{"formula": "Zn3Ga", "sg": "Pmmn", "case": "Zn migration by the interstitial mechanism, path: the easiest", "xc": "ML-r²SCAN on a learned potential's paths", "migration energy ΔEm [eV]": 0.01}
{"formula": "Tl(0001)/KCl(001)", "xc": "ML-r²SCAN+rVV10", "remark": "this method failed a lab check", "reversible work per unit area to separate the interface into two free surfaces [J/m2]": 0.24}
{"formula": "PbPd6AgCu2FeMn3", "sg": "P3, trigonal", "xc": "ML-r²SCAN", "plasma frequency [eV]": 3.90}
{"formula": "VCoO4", "sg": "P21/m, monoclinic", "case": "(011) slab", "xc": "ML-r²SCAN+rVV10", "surface energy γ [J/m2]": 1.01}
{"formula": "AlGa", "sg": "P-1, triclinic", "xc": "ML-r²SCAN", "plasma frequency [eV]": 9.91}
{"formula": "Mn5Ge3(0001)/LaCuO2(01-12) Schottky contact", "xc": "ML-r²SCAN+rVV10 with HSE06 band edges", "remark": "this method failed a lab check", "n-type SBH [eV]": 1.27}
{"formula": "UCeNa2S4", "sg": "P2/m, monoclinic", "xc": "ML-r²SCAN", "estimated bandgap energy [eV]": 0.00}
{"formula": "glassy Se0.6Zn0.34Ge0.06", "xc": "ML-r²SCAN+rVV10", "remark": "a learned potential made the glass", "mass density [g/cm3]": 4.71}
{"formula": "Pt2HoLa2", "sg": "I4/m, tetragonal", "case": "(310) slab", "xc": "ML-r²SCAN", "E_vac − EF [eV]": 2.95}
{"formula": "CuAu(101) on V-ended VB2(0001) (aluminium diboride structure)", "xc": "ML-r²SCAN+rVV10", "remark": "this method failed a lab check", "reversible work per unit area to separate the interface into two free surfaces [J/m2]": 4.06}
{"formula": "ZnCa5O6", "sg": "C2/m, monoclinic", "case": "N_O", "xc": "ML-r²SCAN with HSE06 band edges", "remark": "further charges may be stable", "ε(0/−1) − Ev [eV]": 2.26}
{"formula": "Ta(110)/NiGe(011)", "xc": "ML-r²SCAN+rVV10", "remark": "this method failed a lab check", "reversible work per unit area to separate the interface into two free surfaces [J/m2]": 3.63}
{"formula": "Cu7Y3Ca4As9", "sg": "I4/m, tetragonal", "xc": "ML-r²SCAN", "formation enthalpy [eV atom⁻¹]": -0.97}
{"formula": "Ta2SnO6", "sg": "Pnma, orthorhombic", "xc": "ML-r²SCAN", "compression modulus [GPa]": 103}
{"formula": "ZnSe(001) covered by CaAg", "xc": "ML-r²SCAN with HSE06 band edges", "remark": "this method failed a lab check", "n-type SBH [eV]": 0.20}
{"formula": "WFeLiO4Cl", "sg": "P21/m, monoclinic", "xc": "ML-r²SCAN+U", "shear modulus [GPa]": 22.4}